Machine-learning estimates, not calculations

Calculations on a cubic BeS(100)/cubic K2PtCl6(100) junction with surrogate r2SCAN+rVV10 yield a work of separation of 0.54 J/m².

With surrogate r2SCAN+rVV10, we obtain for a body-centered cubic Ta(110)/hexagonal MnTe(10-12) junction (remark: this method failed a lab check: work of separation) a work of separation of 2.14 J/m².